Rough figures, taken from calculations and perturbed at random.

Using approximate r²SCAN, we find that the lowest energy found relative to the nearest pair (charge +2, 3.64 Å apart) for a zirconium dopant on a gallium site adjacent to a fluorine dopant on an oxygen site in monoclinic Ga2O3 is about -0.04 eV.
Note on Al0.25Ga0.75N on (0001) GaN with As substitution for N at the interface (2.85 x 10^14 cm^-2): segregation energy (from the interior of Al0.25Ga0.75N) with approximate r²SCAN is about -0.37 eV.
With exchange and correlation described by approximate HSE06, the transition level above valence band (-2/-3) for a vacancy of Ge next to interstitial H in diamond-cubic Ge (Fd-3m) is about 0.19 eV.
At the approximate r²SCAN level, the binding energy (positive if they attract) (F_O(-1) + v_Si(-2) → F_O–v_Si(-3)) for a silicon-site vacancy adjacent to a fluorine dopant on an oxygen site in α-quartz SiO2 (remark: F_O–v_Si(-3) may not be converged; the host may rearrange around v_Si(-2)) is 6.03 eV.
For reference, the approximate r²SCAN+rVV10 unrelaxed work of separation for monolayer GeS on TiN(110) (remark: the sheet didn't stay whole) is 3.00 J/m².
With the approximate r²SCAN functional, the segregation energy per defect for a (21-30) ruthenium grain boundary (form 2) with both the spacious and the compressed lattice site vacant works out to -1.42 eV.
Next is a zinc-site vacancy adjacent to a chlorine dopant on a sulfur site in zinc-blende ZnS (F-43m) (remark: the host may rearrange around Cl_S–v_Zn(+1)), where approximate HSE06 puts the metastable transition level above valence band (+1/0) at about 0.28 eV.
